Surrogate-model predictions

formula  method  remark  work of separation [J/m2]
C2/m CoGe(001) on Fm-3m LiF(100)  ML-estimated r²SCAN+rVV10  this method failed a lab check: work of separation  0.8
Fm-3m ZrC (100) grown on P-3m1 CaMg2Sb2 (0001)  ML-estimated r²SCAN+rVV10  this method failed a lab check: work of separation  1
P63/mmc RhTe (10-10) grown on Pm-3m RbGeI3 (100)  ML-estimated r²SCAN+rVV10  this method failed a lab check: work of separation  0.3
Fm-3m TiN (100) grown on P63mc CuI (10-10)  ML-estimated r²SCAN+rVV10  this method failed a lab check: work of separation  0.6